a (101)-oriented VMnRh2 surface (P4/mmm) was studied in an ML model of the study of adsorption in HSE06 (starting from r²SCAN's structures), where its adsorption energy of F by HSE06 equals -1.51 eV.
Within ML-DFT (r2SCAN), a (02-21)-oriented Ti3Ga25 surface (R-3m) is found to have an adsorption energy of C by r2SCAN of 2.49 eV.
Within ML-RPBE, a (100)-oriented YIrZn surface (Pnma) is found to have an adsorption energy of O by RPBE of -1.31 eV.
Within ML-RPBE, a (21-31)-oriented U2V9Ge21 surface (P-6) is found to have an adsorption energy of OH by RPBE of -0.96 eV.
a (102)-oriented HgSrS surface (P21/m) was studied in ML-RPBE, where its adsorption energy of CO by RPBE equals -0.03 eV.
Within ML-RPBE, a (001)-oriented Bi5Si6 surface (Immm) is found to have an adsorption energy of OOH by RPBE of 3.80 eV.
a (10-14)-oriented HfAl8C7 surface (R-3m) was studied in ML-BEEF-vdW, on RPBE's structures, where its adsorption energy of CO by BEEF-vdW equals -1.34 eV.
a (001)-oriented Pd8Si surface (C2/m) was studied in ML-DFT (r2SCAN), where its adsorption energy of CO by r2SCAN equals -1.96 eV.